Properties predicted by machine learning for possibly hypothetical materials (not simulated directly)

Within ML-r2SCAN+rVV10, Lu6Al4C5I10 in P4/ncc is found to have a hole effective mass mh* in the (001) plane of 1.13 m0.
CsRb2CoO2 in I4/mmm was studied in ML-DFT (r2SCAN), where its hole effective mass mh* in the (001) plane equals 12.5 m0.
cobalt mercury tetraselenocyanate in I-4 was studied in ML-DFT (r2SCAN), where its hole effective mass mh* in the (001) plane equals 5.6 m0.
KI3O8 in P-4 was studied in ML-DFT (r2SCAN), where its hole effective mass mh* in the (001) plane equals 3.8 m0.